Machine-learning estimates, not calculations

formula & theory & remark & result \\
\hline
P63/mmc MnTe(0001) on Cmce LaOS(110) & estimated r2SCAN+rVV10 & - & work of interfacial separation 0.6 J/m^2 \\
Ccce AuSn4(001) on P63/mmc GaSe(0001) & estimated r2SCAN+rVV10 & this method failed a lab check: work of separation & work of interfacial separation 0.3 J/m^2 \\
Na$_2$HgO$_2$(110) [I4/mmm] covered by Ti$_3$AlN(110) [Pm$\bar{3}$m] & estimated r2SCAN+rVV10 & this method failed a lab check: work of separation & work of interfacial separation 4.31 J/m^2 \\
KCl(100) [Fm$\bar{3}$m] covered by LiH(100) [Fm$\bar{3}$m] & estimated r2SCAN+rVV10 & - & work of interfacial separation 0.16 J/m^2 \\
Cd(0001) on TiSi2(010) (C54 structure) & estimated r2SCAN+rVV10 & this method has passed no lab check, and failed one on pairs that react & work of separation (WoS) 1.4 J/m^2 \\
GaN(11$\bar{2}$0) [P6$_3$mc] covered by Ta$_2$Te$_3$(20$\bar{1}$) [C2/m] & estimated r2SCAN+rVV10 & this method failed a lab check: work of separation & work of interfacial separation 0.35 J/m^2 \\
ZrSi$_2$(010) [Cmcm] covered by Pt(100) [Fm$\bar{3}$m] & estimated r2SCAN+rVV10 & - & work of interfacial separation 5.31 J/m^2 \\
RbSmSe$_2$(10$\bar{1}$4) [R$\bar{3}$m] covered by NbC(100) [Fm$\bar{3}$m] & estimated r2SCAN+rVV10 & this method failed a lab check: work of separation & work of interfacial separation 0.74 J/m^2 \\
Si$_3$N$_4$(10$\bar{1}$0) [P31c] covered by BaTiO$_3$(010) [Amm2] & estimated r2SCAN+rVV10 & - & work of interfacial separation 2.46 J/m^2 \\
Cu$_2$ZnSiS$_4$(010) [Pmn2$_1$] covered by WB$_2$(10$\bar{1}$2) [P6$_3$/mmc] & estimated r2SCAN+rVV10 & this method failed a lab check: work of separation & work of interfacial separation 1.25 J/m^2 \\
ZrB$_2$(10$\bar{1}$1) [P6/mmm] covered by Mo$_2$N(001) [I4$_1$/amd] & estimated r2SCAN+rVV10 & - & work of interfacial separation 3.76 J/m^2 \\
TaB$_2$(10$\bar{1}$2) [P6/mmm] covered by Fe$_3$Al(100) [Fm$\bar{3}$m] & estimated r2SCAN+rVV10 & - & work of interfacial separation 5.04 J/m^2 \\
PbSe(100) [Fm$\bar{3}$m] covered by RuAs$_2$(101) [Pnnm] & estimated r2SCAN+rVV10 & - & work of interfacial separation 1.13 J/m^2 \\
Ca$_4$As$_2$O(103) [I4/mmm] covered by W(110) [Im$\bar{3}$m] & estimated r2SCAN+rVV10 & this method failed a lab check: work of separation & work of interfacial separation 2.37 J/m^2 \\
NaRhO$_2$(10$\bar{1}$4) [R$\bar{3}$m] covered by Ag$_2$ZnSiS$_4$(010) [Pc] & estimated r2SCAN+rVV10 & - & work of interfacial separation 0.95 J/m^2 \\
Pnma Ni2Ge(101) on Pnma TiB(101) & estimated r2SCAN+rVV10 & - & work of interfacial separation 4.27 J/m^2 \\
I-42d SiO2(101) on P-3m1 SnS2(0001) & estimated r2SCAN+rVV10 & - & work of interfacial separation 0.77 J/m^2 \\
Ru(0001) [P6$_3$/mmc] covered by Th(100) [Fm$\bar{3}$m] & estimated r2SCAN+rVV10 & - & work of interfacial separation 4.04 J/m^2 \\
Pt$_2$Si$_3$(0001) [P6$_3$/mmc] covered by LaSb(100) [Fm$\bar{3}$m] & estimated r2SCAN+rVV10 & - & work of interfacial separation 1.91 J/m^2 \\
Li(110) on MoO2(010) (tugarinovite structure) & estimated r2SCAN+rVV10 & this method has passed no lab check, and failed one on pairs that react & work of separation (WoS) 2.58 J/m^2 \\
Ni(111) [Fm$\bar{3}$m] covered by Zr$_2$InN(10$\bar{1}$0) [P6$_3$/mmc] & estimated r2SCAN+rVV10 & - & work of interfacial separation 2.45 J/m^2 \\
Co(110) [Fm$\bar{3}$m] covered by HoHg(110) [Pm$\bar{3}$m] & estimated r2SCAN+rVV10 & - & work of interfacial separation 3.05 J/m^2 \\
Ce(001)/TaN(10$\bar{1}$1) (ε-TaN type) & estimated r2SCAN+rVV10 & this method has passed no lab check, and failed one on pairs that react & work of separation (WoS) 3.29 J/m^2 \\
P63/mmc Co(10-10) on Fm-3m Ni(100) & estimated r2SCAN+rVV10 & - & work of interfacial separation 4.45 J/m^2 \\